Estimated by a model fitted to DFT

compound, functional, remark, work of separation per unit area [J/m²]
rhombohedral NaHoS2(10-14)/tetragonal PrOCl(001) stack, ML-r2SCAN+rVV10, -, 0.76
tetragonal W5Si3(100)/trirutile Bi2MgO6(100) stack, ML-r2SCAN+rVV10, this method failed a lab check: work of separation, 4.91